Estimates for ideal, clean interfaces

{"compound": "MoN (11-20) [P63mc]/LaInO3 (110) [Pnma]", "method": "ML-r2SCAN+rVV10", "remark": "this method failed a lab check: work of separation", "work of separation [J/m2]": 2.76}
{"compound": "MgI2 (0001) [P-3m1]/Rb2PtCl6 (111) [Fm-3m]", "method": "ML-r2SCAN+rVV10", "work of separation [J/m2]": 0.22}
{"compound": "ZrSi2 (001) [Cmcm]/MoB2 (10-11) [R-3m]", "method": "ML-r2SCAN+rVV10", "work of separation [J/m2]": 3.74}
{"compound": "Na (111) [Im-3m]/TaN (100) [Fm-3m]", "method": "ML-r2SCAN+rVV10", "work of separation [J/m2]": 0.64}
{"compound": "P-62m TaN(10-10) on I41/amd Sn(100)", "method": "ML-r2SCAN+rVV10", "work of separation [J/m2]": 2.47}
{"compound": "I4/mmm Ba2ZrS4(001) on Aea2 Si2CN4(100)", "method": "ML-r2SCAN+rVV10", "work of separation [J/m2]": 0.71}
{"compound": "Ru5Si3 (010) [Pbam]/LuS (100) [Fm-3m]", "method": "ML-r2SCAN+rVV10", "work of separation [J/m2]": 2.42}
{"compound": "Fm-3m ScS(100) on Fd-3m HfMo2(100)", "method": "ML-r2SCAN+rVV10", "work of separation [J/m2]": 2.72}
{"compound": "NdMg2 (111) [Fd-3m]/PdCoO2 (0001) [R-3m]", "method": "ML-r2SCAN+rVV10", "work of separation [J/m2]": 4.99}
{"compound": "ZrSi (010) [Cmcm]/Pt2Si (101) [I4/mmm]", "method": "ML-r2SCAN+rVV10", "work of separation [J/m2]": 2.82}
{"compound": "TiAl(101) on WB(112) (α-MoB structure)", "method": "ML-r2SCAN+rVV10", "remark": "this method has passed no lab check, and failed one on pairs that react", "work of separation [J/m2]": 4.24}
{"compound": "ZnSiAs2 (100) [I-42d]/ZnGeN2 (010) [Pna21]", "method": "ML-r2SCAN+rVV10", "work of separation [J/m2]": 1.14}
{"compound": "CuPd(110) on TiAl-ended Ti3AlN(111) (antiperovskite structure)", "method": "ML-r2SCAN+rVV10", "remark": "this method has passed no lab check, and failed one on pairs that react", "work of separation [J/m2]": 4.42}
{"compound": "Mo (111) [Im-3m]/Ge (111) [Fd-3m]", "method": "ML-r2SCAN+rVV10", "remark": "this method failed a lab check: work of separation", "work of separation [J/m2]": 3.44}
{"compound": "Cs (110) [Im-3m]/AgAlSe2 (101) [I-42d]", "method": "ML-r2SCAN+rVV10", "remark": "this method failed a lab check: work of separation", "work of separation [J/m2]": 0.87}
{"compound": "Zr3Te (100) [I-4]/LaPt2 (100) [Fd-3m]", "method": "ML-r2SCAN+rVV10", "work of separation [J/m2]": 3.07}
{"compound": "I41/amd ThCl4(101) on I-43m Li3NbO4(110)", "method": "ML-r2SCAN+rVV10", "work of separation [J/m2]": 0.85}
{"compound": "Ga2O3 (0001) [R-3c]/CaCO3 (0001) [R-3c]", "method": "ML-r2SCAN+rVV10", "work of separation [J/m2]": 1.29}
{"compound": "P-3m1 Sb2Te(0001) on P-3m1 MgI2(01-11)", "method": "ML-r2SCAN+rVV10", "remark": "this method failed a lab check: work of separation", "work of separation [J/m2]": 0.24}
{"compound": "TbZn (110) [Pm-3m]/TaAs (001) [I41md]", "method": "ML-r2SCAN+rVV10", "work of separation [J/m2]": 3.29}
{"compound": "Ta2Te3 (20-1) [C2/m]/Nb3Si (100) [P42/n]", "method": "ML-r2SCAN+rVV10", "work of separation [J/m2]": 1.47}
{"compound": "LiPb (01-12) [R-3m]/ThRh3 (100) [Pm-3m]", "method": "ML-r2SCAN+rVV10", "work of separation [J/m2]": 3.28}
{"compound": "Au (100) [Fm-3m]/Ag (100) [Fm-3m]", "method": "ML-r2SCAN+rVV10", "work of separation [J/m2]": 2.75}
{"compound": "Ba (110)/Si-ended CoSi (111)", "method": "ML-r2SCAN+rVV10", "remark": "this method has passed no lab check, and failed one on pairs that react", "work of separation [J/m2]": 2.5}